We used a machine-learned model to estimate what the named method would give for every value below; these are not calculations or measurements. Some random noise has been added.

The estimated HSE06 result for the pair binding energy (neutral charge states, negative if unbound) of one vanadium atom in an interstitial position paired with Br on the O sublattice at nearest-neighbour distance in rhombohedral LaAlO3 is 0.0 eV.
Property: work of separation after relaxation; system: Ba(110) deposited over N at a dose of 1.3e15 cm^-2 on TaN-ended Ta2N(10-11) (ε-Fe2N structure) (remark: not checked against measurements); estimated r2SCAN value: 1.93 J/m².
The relaxed separation work (lower of the values for leaving the impurity on the film or on the substrate) that estimated r2SCAN assigns to a film of In(101) on B-ended TaB2(0001) (aluminium diboride structure) with F at 1.12 monolayer coverage at the interface (remark: not checked against measurements) is 0.39 J/m².
Method: estimated r2SCAN; property: dopant segregation energy (best interface site relative to the semiconductor interior, negative if the interface is preferred); structure: H at an interstitial site at the junction of VN and Si(110) (remark: an idealized interface); value: about -1.4 eV.
The estimated r2SCAN prediction for the relaxed film-substrate work of separation of the interface between Cu(111) and ZrO2(-111) (baddeleyite structure) containing an amount of Mg equivalent to 1.20 ML (remark: not checked against measurements) is about 0.8 J/m2.
The estimated r2SCAN+rVV10 functional places the relaxed separation work for the Au(111)/Mo-ended A15-type Mo3Si(001) interface after the addition of N at a dose of 5.6e14 cm^-2 (remark: this method has passed no lab check, and failed one on pairs that react) at 1.7 J/m².
Turning to Sr2TiO4(001) (K2NiF4 structure) covered first with an amount of Ti equivalent to 1.14 ML and then with Sb(0001) (remark: this method failed a lab check: a work of adhesion's change between two substrates), the estimated r2SCAN+rVV10 relaxed work of adhesion amounts to 1.2 J/m2.
For the Ru(0001)/B-ended aluminium diboride-type NbB2(0001) junction incorporating 1/3 ML of F (remark: this method has passed no lab check, and failed one on pairs that react), the work of separation (relaxed separated slabs minus the joined interface, per unit area, with the impurity on its preferred side) at the estimated r2SCAN+rVV10 level of theory is 1.3 J/m2.
For a system consisting of a layer of Rh(001) on a substrate of tetragonal zirconia-type HfO2(101) with 7.4e14 C atoms per square centimetre sandwiched between them (remark: this method failed a lab check: a work of adhesion's change between two substrates), the estimated r2SCAN+rVV10 relaxed separation work is 1.2 J/m².
If estimated r2SCAN+rVV10 is used for the Nb(110)/HfSi2(111) (C49 structure) interface with S impurities at 7.0e14 cm⁻² (remark: this method has passed no lab check, and failed one on pairs that react), the resulting relaxed work of separation (impurity left on the energetically preferred surface) is about 1.00 J/m2.
The entry for an overlayer of W(110) on Nb2O5(110) (B-type pentoxide structure) with Cl at 0.60 monolayer coverage at the buried interface (remark: not checked against measurements) records the estimated r2SCAN relaxed separation work (lower of the values for leaving the impurity on the film or on the substrate) as 0.09 J/m².
Entry for the CuAu(101)/Si-ended X1 oxyorthosilicate-type La2SiO5(010) junction incorporating 8.1 atoms/nm² of Cr (remark: not checked against measurements): estimated r2SCAN interfacial work of separation = 1.50 J/m2.
With the estimated HSE06 functional, the pair binding energy for a complex of one N atom in place of a host Se atom and Bi at a site normally held by W at nearest-neighbour separation in monolayer WSe2 (remark: all defects neutral) works out to 1.1 eV.
Based on estimated r2SCAN, the segregation energy (best interface site versus semiconductor bulk, negative values favour pile-up) for an interstitial Nb atom at the boundary between Si(001) and a film of amorphous Zr0.6Tm0.4O1.54N0.17 (remark: an idealized interface; a learned potential made the glass) is estimated at -8.4 eV.
